| formula | space group | case | method | result |
|---|---|---|---|---|
| Cr₄Ge₂Lu(201) surface | P4₂/mnm, No. 136 | - | ML-DFT (r2SCAN) | surface energy γ 1.6 J/m^2 |
| Cs3Tl2PuO6 | C2/m | (001) surface, from the bulk band edges | ML-hybrid DFT (HSE06) | valence band maximum below the vacuum level 3.4 eV |
| Ir(001) on MgF2(101) (rutile structure) | - | - | ML-r2SCAN+rVV10 with HSE06 band edges | n-type SBH 4.0 eV |
| MnSbZn | P2₁/m, No. 11 | - | ML-r2SCAN+rVV10, quasi-harmonic to first order | r2SCAN-calculated average linear thermal expansivity at room temperature 20 10⁻⁶/K |